Estimated by a model fitted to DFT

| compound | symmetry | case | method | remark | (0/+1) defect level above the top of the valence band [eV] |
|---|---|---|---|---|---|
| polar orthorhombic HfO$_{2}$ | Pca2$_{1}$, No. 29 | Mn–Sr defect pair ($\mathrm{Mn_{i}}$–$\mathrm{Sr_{Hf}}$) | ML-predicted HSE06 | shallow levels aren't counted | 2.6 |